{"formula": "SrCoSe2O6", "sg": "Pnma", "xc": "ML-r²SCAN+U", "remark": "without LO-TO splitting", "highest Γ-point phonon frequency [cm-1]": 856}
{"formula": "CaZnTi2O6", "sg": "R3", "xc": "ML-r²SCANh", "remark": "without LO-TO splitting", "highest Γ-point phonon frequency [cm-1]": 738}
{"formula": "Y2O5Se", "sg": "P2_1/c", "xc": "ML-r²SCAN", "remark": "without LO-TO splitting", "highest Γ-point phonon frequency [cm-1]": 847}
{"formula": "PtSnNbLaO8", "sg": "P-1", "xc": "ML-r²SCAN", "remark": "without LO-TO splitting", "highest Γ-point phonon frequency [cm-1]": 767}
{"formula": "Li2AlBS4", "sg": "I-4", "xc": "ML-r²SCANh", "remark": "without LO-TO splitting", "highest Γ-point phonon frequency [cm-1]": 619}
{"formula": "Mn3Al2Ga7Rh6", "sg": "P3221", "xc": "ML-r²SCAN", "remark": "without LO-TO splitting", "highest Γ-point phonon frequency [cm-1]": 322}
{"formula": "KSr2BO3F2", "sg": "R32", "xc": "ML-r²SCAN", "remark": "without LO-TO splitting", "highest Γ-point phonon frequency [cm-1]": 1186}
{"formula": "Sn3(TaO4)2", "sg": "C2/c", "xc": "ML-r²SCAN", "remark": "without LO-TO splitting", "highest Γ-point phonon frequency [cm-1]": 837}
{"formula": "Mg3Ca4Ba2P6", "sg": "P-4", "xc": "ML-r²SCAN", "remark": "without LO-TO splitting", "highest Γ-point phonon frequency [cm-1]": 342}
{"formula": "TlTiRb6F13", "sg": "P-1", "xc": "ML-r²SCAN", "remark": "without LO-TO splitting", "highest Γ-point phonon frequency [cm-1]": 569}
{"formula": "Y2Po3O9", "sg": "P2_12_12_1", "xc": "ML-r²SCAN", "remark": "without LO-TO splitting", "highest Γ-point phonon frequency [cm-1]": 698}
{"formula": "RhCdB4", "sg": "Pbam", "xc": "ML-r²SCAN", "remark": "without LO-TO splitting", "highest Γ-point phonon frequency [cm-1]": 975}
{"formula": "LiBaYTe3", "sg": "Cmc21", "xc": "ML-r²SCAN", "remark": "without LO-TO splitting", "highest Γ-point phonon frequency [cm-1]": 312}
{"formula": "GaAuF8", "sg": "P-1", "xc": "ML-r²SCAN", "remark": "without LO-TO splitting", "highest Γ-point phonon frequency [cm-1]": 707}
{"formula": "GaInAg2O2Se2", "sg": "C2", "xc": "ML-r²SCAN+rVV10", "remark": "without LO-TO splitting", "highest Γ-point phonon frequency [cm-1]": 619}
{"formula": "ZnBe2Na2Te2Se2", "sg": "P3m1", "xc": "ML-r²SCAN", "remark": "without LO-TO splitting", "highest Γ-point phonon frequency [cm-1]": 513}
{"formula": "TiSr6O8", "sg": "Fm-3m", "xc": "ML-r²SCANh", "remark": "without LO-TO splitting", "highest Γ-point phonon frequency [cm-1]": 552}
{"formula": "BaGeO2", "sg": "P1", "xc": "ML-r²SCAN+U", "remark": "without LO-TO splitting", "highest Γ-point phonon frequency [cm-1]": 690}
{"formula": "RhSi3", "sg": "Im-3", "xc": "ML-r²SCAN", "remark": "without LO-TO splitting", "highest Γ-point phonon frequency [cm-1]": 407}
{"formula": "CrAuS2", "sg": "R-3m", "xc": "ML-r²SCAN", "remark": "without LO-TO splitting", "highest Γ-point phonon frequency [cm-1]": 425}
{"formula": "Ta3LaBa3O12", "sg": "R3m", "xc": "ML-r²SCAN", "remark": "without LO-TO splitting", "highest Γ-point phonon frequency [cm-1]": 857}
{"formula": "scandium niobate", "sg": "P2_1", "xc": "ML-HSEsol", "remark": "without LO-TO splitting", "highest Γ-point phonon frequency [cm-1]": 851}
{"formula": "Ni4ScBaO7", "sg": "P-1", "xc": "ML-r²SCAN+U", "remark": "without LO-TO splitting", "highest Γ-point phonon frequency [cm-1]": 649}
{"formula": "NaCrW2O8", "sg": "P2/c", "xc": "ML-r²SCAN+U", "remark": "without LO-TO splitting", "highest Γ-point phonon frequency [cm-1]": 959}